Estimates from a network trained on simulations:

Q: What does ML-r2SCAN give for Zr5As in P-62m?
A: The ħω_p (intraband, unscreened) is 2.88 eV.

Q: What does ML-r2SCAN give for Ba2CaSc4Ni in P4mm, No. 99?
A: The ħω_p (intraband, unscreened) is 1.84 eV.

Task: estimate the ML-r2SCAN result for Sc2RhMg5 in Pbam, No. 55.
Answer: ħω_p (intraband, unscreened) 3.49 eV

Task: estimate the ML-r2SCAN result for Ge4Ir5Pd2 in R-3, No. 148.
Answer: ħω_p (intraband, unscreened) 3.04 eV

Task: estimate the ML-r2SCAN result for NbAl2C2 in R-3m.
Answer: ħω_p (intraband, unscreened) 4.28 eV

Task: estimate the ML-r2SCAN result for SrMnAsS in R-3m.
Answer: ħω_p (intraband, unscreened) 1.55 eV

Task: estimate the ML-r2SCAN result for Ba4Rh3Zn in I4/mmm, No. 139.
Answer: ħω_p (intraband, unscreened) 3.01 eV

Q: What does ML-r2SCAN give for Ca3AuFe2 in Cmmm, No. 65?
A: The ħω_p (intraband, unscreened) is 3.08 eV.

Task: estimate the ML-r2SCAN result for Sr3Cu4Sb2 in C2/m, No. 12.
Answer: ħω_p (intraband, unscreened) 2.92 eV

Task: estimate the ML-r2SCAN result for Ca4NiGe in C2/c, No. 15.
Answer: ħω_p (intraband, unscreened) 2.17 eV

Q: What does ML-r2SCAN give for Zn13In16 in I-43m?
A: The ħω_p (intraband, unscreened) is 5.80 eV.

Q: What does ML-r2SCAN give for LaAu6Sc in Pmm2, No. 25?
A: The ħω_p (intraband, unscreened) is 4.42 eV.

Q: What does ML-r2SCAN give for Hf2Au2Al in Fdd2, No. 43?
A: The ħω_p (intraband, unscreened) is 2.49 eV.

Task: estimate the ML-r2SCAN result for TiWGe2Sb2 in P4mm, No. 99.
Answer: ħω_p (intraband, unscreened) 2.31 eV

Q: What does ML-r2SCAN give for ScRh2Sn2 in I4/mmm, No. 139?
A: The ħω_p (intraband, unscreened) is 3.85 eV.

Q: What does ML-r2SCAN give for HfIn3Pt2 in P4/mmm?
A: The ħω_p (intraband, unscreened) is 4.89 eV.